{"compound": "Sr2MnF6", "space_group": "P-1", "method": "ML-r2SCAN", "shear modulus G [GPa]": 29.5}
{"compound": "Bi1 F4 Li1", "space_group": "R3m, #160", "method": "ML-r2SCAN", "shear modulus G [GPa]": 22.6}
{"compound": "Ti3V6Ga2Si3Pt", "space_group": "Cm", "method": "ML-r2SCAN", "shear modulus G [GPa]": 94}
{"compound": "Na2HgGeSe4", "space_group": "C2", "method": "ML-r2SCAN", "shear modulus G [GPa]": 9.1}